Values estimated by a neural network.

With ML-r2SCAN meta-GGA, we obtain for Y5Ni2Si [C2/m, monoclinic] an estimated band-gap energy of 0.00 eV. With ML-r2SCAN+rVV10 with HSE06 band edges, we obtain for cerium(001) bonded to Al2SiO5(101) a Schottky barrier height for electrons of 1.93 eV.